ML estimates for possibly hypothetical materials (not calculations)

Crystal	Space group	Case	Theory	Result
KLaS2(10-14) [R-3m]/InVO4(011) [Cmcm] interface, coincidence cell 2	-	-	ML-r²SCAN+rVV10 with HSE06 band edges	valence band step from InVO4 to KLaS2 1.99 eV
La2O4Sr	Pnma	-	ML-DFT-r2SCAN	mh* 3.7 m_0
SSc2Y	R3m	-	ML-DFT-r2SCAN	E_f -1.03 eV per atom
BaAgTiPO6	F-43m	(210) surface	ML-DFT-r2SCAN	surface energy per unit area 0.65 J/m²
a-Ga0.1Si0.08As0.45Te0.25Se0.12	-	-	an ML model of a learned potential	density ρ 4.71 g/cm^3
CoAl/InAlAs2(001) metal-semiconductor junction	-	-	ML-DFT-r2SCAN	interfacial energy γ 1.39 J/m²
Bi3Cd4CuPt3Sb	F-43m	-	ML-DFT-r2SCAN	estimated energy band gap 0.00 eV
GeRhSn2	I-42d	-	ML-HSE06+D3	estimated energy band gap 0.00 eV